crystal, space group, theory, formation energy per atom including spin-orbit coupling [eV atom⁻¹]
B20Mo6W9Au5, Pmmm, ML-DFT (r2SCAN), -0.28